hexagonal Ti2AlN(0001) on top of SiO2(001) [P41212]
functional: ML-r2SCAN+rVV10 with HSE06 band edges
remark: this method failed a lab check
n-SBH: 2.54 eV

cubic NiAl(110) on top of TiO2(112) [I41/amd]
functional: ML-r2SCAN+rVV10 with HSE06 band edges
remark: this method failed a lab check
n-SBH: 0.21 eV

monoclinic NbAs2(20-1) on top of orthorhombic InS(010)
functional: ML-r2SCAN+rVV10 with HSE06 band edges
remark: this method failed a lab check
n-SBH: 0.78 eV

cubic Fe(110) on top of tetragonal Ba2PbO4(001)
functional: ML-r2SCAN+rVV10 with HSE06 band edges
remark: this method failed a lab check
n-SBH: -0.22 eV

cubic Ta(110) on top of cubic PbS(100)
functional: ML-r2SCAN+rVV10 with HSE06 band edges
remark: this method failed a lab check
n-SBH: 0.09 eV

Fd-3m LiGa(111) on Fm-3m Li2O(111), fit 2
functional: ML-r2SCAN+rVV10 with HSE06 band edges
remark: this method failed a lab check
n-SBH: 3.19 eV

trigonal PtSe2(0001) on top of orthorhombic In4Te3(010)
functional: ML-r2SCAN+rVV10 with HSE06 band edges
remark: this method failed a lab check
n-SBH: 0.48 eV

orthorhombic CaAg(111) on top of rhombohedral GeSb2Te4(0001)
functional: ML-r2SCAN+rVV10 with HSE06 band edges
remark: this method failed a lab check
n-SBH: -0.14 eV

monoclinic TaSb2(20-1) on top of cubic BeSe(110)
functional: ML-r2SCAN+rVV10 with HSE06 band edges
remark: this method failed a lab check
n-SBH: 1.72 eV

cubic LuIr2(110) on top of cubic ZnTe(100)
functional: ML-r2SCAN+rVV10 with HSE06 band edges
remark: this method failed a lab check
n-SBH: 1.41 eV

monoclinic CuAl(001) on top of cubic YNiSb(110)
functional: ML-r2SCAN+rVV10 with HSE06 band edges
remark: this method failed a lab check
n-SBH: 0.19 eV

Fm-3m TiN(100) on R-3m CaGa2As2(10-14)
functional: ML-r2SCAN+rVV10 with HSE06 band edges
remark: this method failed a lab check
n-SBH: 0.75 eV

orthorhombic NiB(010) on top of tetragonal BiOF(001)
functional: ML-r2SCAN+rVV10 with HSE06 band edges
remark: this method failed a lab check
n-SBH: 0.98 eV

cubic Ir(111) on top of cubic GaSb(100), coincidence cell 4
functional: ML-r2SCAN+rVV10 with HSE06 band edges
remark: this method failed a lab check
n-SBH: 0.64 eV

Fm-3m Ag(111) on P-3m1 TiS2(0001)
functional: ML-r2SCAN+rVV10 with HSE06 band edges
remark: this method failed a lab check
n-SBH: 0.25 eV

cubic NiAl(110) on top of orthorhombic Cu3PSe4(010)
functional: ML-r2SCAN+rVV10 with HSE06 band edges
remark: this method failed a lab check
n-SBH: 0.54 eV

cubic ZrN(100) on top of cubic Ca3PN(110)
functional: ML-r2SCAN+rVV10 with HSE06 band edges
remark: this method failed a lab check
n-SBH: 0.78 eV

orthorhombic YSi(010) on top of cubic NaCl(100)
functional: ML-r2SCAN+rVV10 with HSE06 band edges
remark: this method failed a lab check
n-SBH: 0.85 eV

P63/mmc Ti2GaC(10-10) on Fm-3m NaBr(100)
functional: ML-r2SCAN+rVV10 with HSE06 band edges
remark: this method failed a lab check
n-SBH: 1.32 eV

R-3m Bi(0001) on P42/mnm FeF2(001)
functional: ML-r2SCAN+rVV10 with HSE06 band edges
remark: this method failed a lab check
n-SBH: 2.00 eV

Pm-3n Nb3Sn(110) on Pnma ScAlO3(100)
functional: ML-r2SCAN+rVV10 with HSE06 band edges
remark: this method failed a lab check
n-SBH: 1.98 eV

hexagonal TaB2(10-11) on top of cubic Ho2O3(110)
functional: ML-r2SCAN+rVV10 with HSE06 band edges
remark: this method failed a lab check; 4f levels left out
n-SBH: 1.83 eV

trigonal Sb2Te(0001) on top of orthorhombic Zn2SnO4(001) [spinel (100)]
functional: ML-r2SCAN+rVV10 with HSE06 band edges
remark: this method failed a lab check
n-SBH: 0.56 eV

cubic LaRh2(100) on top of monoclinic LuTaO4(010)
functional: ML-r2SCAN+rVV10 with HSE06 band edges
remark: this method failed a lab check
n-SBH: 1.13 eV

Fm-3m Al(110) on F-43m GaAs(100)
functional: ML-r2SCAN+rVV10 with HSE06 band edges
remark: this method failed a lab check
n-SBH: 0.91 eV

tetragonal W5Si3(110) on top of orthorhombic Bi2TeO6(010)
functional: ML-r2SCAN+rVV10 with HSE06 band edges
remark: this method failed a lab check
n-SBH: 0.29 eV

tetragonal MnPt(001) on top of tetragonal BaAu2O4(100)
functional: ML-r2SCAN+rVV10 with HSE06 band edges
remark: this method failed a lab check
n-SBH: 1.29 eV

cubic Pt(111) on top of monoclinic In2Si2O7(110)
functional: ML-r2SCAN+rVV10 with HSE06 band edges
remark: this method failed a lab check
n-SBH: 1.50 eV

cubic TbZn(110) on top of cubic AgI(100)
functional: ML-r2SCAN+rVV10 with HSE06 band edges
remark: this method failed a lab check; 4f levels left out
n-SBH: 0.65 eV

P6422 TaSi2(10-10) on P-1 HfZrO4(001) [baddeleyite (001)]
functional: ML-r2SCAN+rVV10 with HSE06 band edges
remark: this method failed a lab check
n-SBH: 1.18 eV

orthorhombic NiSb2(101) on top of cubic Cu2O(110)
functional: ML-r2SCAN+rVV10 with HSE06 band edges
remark: this method failed a lab check
n-SBH: 1.11 eV

cubic TaC(100) on top of hexagonal BaAl2O4(0001)
functional: ML-r2SCAN+rVV10 with HSE06 band edges
remark: this method failed a lab check
n-SBH: 1.26 eV